Surrogate-model predictions

## hexagonal Ru (10-10) with a cubic Nb (110) overlayer
estimated r2SCAN+rVV10 results
work of separation W_sep: 5.87 J/m²

## monoclinic HfSe₃ (001) with a cubic Pt (100) overlayer
estimated r2SCAN+rVV10 results
remark: this method failed a lab check: work of separation
work of separation W_sep: 1.73 J/m²